Formula & Space group & Case & Theory & Remark & Result \\
\hline
Cu & Fm-3m & dilute Pd solute & ML-r²SCAN & - & heat of solution from its element -0.33 eV \\
TcNiZnO$_{4}$(1 0 0) surface & C222$_{1}$, orthorhombic & - & ML-r2SCAN+U & - & ionization energy 5.16 eV \\
glassy Sc$_{0.55}$Si$_{0.45}$O$_{1.233}$N$_{0.328}$ & - & - & ML-r²SCAN & a learned potential made the glass & formation energy -2.89 eV/atom \\
Pd (111) bonded to ZrSiO$_{4}$ (100) (zircon structure) & - & - & ML-r2SCAN+rVV10 with HSE06 band edges & - & electron barrier 2.62 eV \\
Au$_{4}$Hf$_{3}$Si$_{2}$ & P-62m, hexagonal & - & ML-r²SCAN & - & bulk modulus 166 GPa \\
Al$_{4}$Mn$_{4}$RbCs$_{3}$F$_{24}$ & Imm2, orthorhombic & - & ML-r2SCAN+U & - & hole mass 42 m_e \\
interface between VSi$_{2}$ and ZnS (001) & - & - & ML-r²SCAN & - & interface energy 1.58 J/m² \\
a-Al$_{0.6}$La$_{0.4}$O$_{1.5}$/In$_{2}$AsP & - & - & ML-r2SCAN with hybrid band edges & a learned potential made the glass; this method failed a lab check & electron barrier 3.22 eV \\
ZnLa$_{4}$O$_{2}$ & Cmcm, orthorhombic & - & ML-r²SCAN & - & phonon-limited resistivity at 300 K 110 μΩ cm \\
Zn$_{6}$MgPd & P-6m2, hexagonal & - & ML-r²SCAN & - & plasma frequency 7.39 eV \\
CaLi$_{3}$AsO$_{13}$ & P31c, trigonal & - & ML-r²SCAN & - & hole mass 9.7 m_e \\
amorphous Sn37As21Te42 & - & - & ML-r2SCAN+rVV10 & a learned potential made the glass & density 5.83 g/cm³ \\
HfTh$_{2}$Te$_{6}$ & R-3, rhombohedral & - & ML-r2SCAN+rVV10 & - & mean lattice thermal conductivity with one isotope of each element at 300 K by the Boltzmann equation in r2SCAN 2.06 W/(m K) \\
AlAs0.1875Sb0.8125/In0.5625Al0.4375As0.4375Sb0.5625 on InSb(001) & - & - & ML-HSE06 + spin-orbit coupling & this method failed a lab check & electron barrier from the first layer into the second -0.42 eV \\
CaLa8Y2 & C2/m & - & ML-r²SCAN & - & plasma frequency 2.12 eV \\
Zn$_{3}$RhBa$_{3}$ & C2/m, monoclinic & - & ML-r2SCAN+rVV10 & - & bulk modulus 25.6 GPa \\
CaC2O2N2 & R3c & - & ML-HSE06 & - & electronic permittivity 3.09 \\
glassy Ge$_{30}$Ga$_{9}$Te$_{29}$Se$_{32}$ & - & - & ML-r2SCAN with HSE06's shift & a learned potential made the glass; this method failed a lab check & predicted Tauc gap 0.80 eV \\
CdSe/Al0.5Ga0.5Sb on In0.75Al0.25As(001) & - & - & ML-HSE06 + spin-orbit coupling & this method failed a lab check & electron barrier from the first layer into the second 1.15 eV \\
glassy 36.3Nb$_{2}$O$_{5}$–25La$_{2}$O$_{3}$–38.7TiO$_{2}$ (mol%) & - & - & ML-r2SCAN with HSE06's shift & a learned potential made the glass; this method failed a lab check & predicted Tauc gap 4.38 eV \\
R-3m RbLaS2(10-14) on Fm-3m CaO(100) & - & - & ML-r2SCAN+rVV10 with HSE06 band edges & - & valence offset (film less substrate) 0.58 eV \\
glassy Ga$_{35}$Sb$_{3}$Se$_{29}$S$_{33}$ & - & - & ML-HSE06 & a learned potential made the glass & predicted gap without tail states 2.52 eV \\
a-ZrO$_{2}$ covered by crystalline Al$_{3}$Re, with 2 O/nm² at the interface & - & - & ML-r²SCAN & a learned potential made the glass & unrelaxed work of separation 2.98 J/m² \\
CaTlAg3SBr4 & P1 & - & ML-r²SCAN & - & shear modulus 6.9 GPa \\